Surrogate-model predictions

At the surrogate r2SCAN+rVV10 level, Im-3m Nb(100) on P63/mmc Be(10-10) shows a work of separation of 4.16 J/m².
At the surrogate r2SCAN+rVV10 level, tetragonal TiAl(110) deposited on cubic CdTe(100) (remark: this method failed a lab check: work of separation) shows a work of separation of 1.46 J/m².
At the surrogate r2SCAN+rVV10 level, a film of Re(0001) on TaN(10−11) (ε-TaN type) (remark: this method has passed no lab check, and failed one on pairs that react) shows a work of separation of 3.81 J/m².
According to surrogate r2SCAN+rVV10, hexagonal WSe2(0001) deposited on tetragonal LuPO4(100) has a work of separation of 0.33 J/m².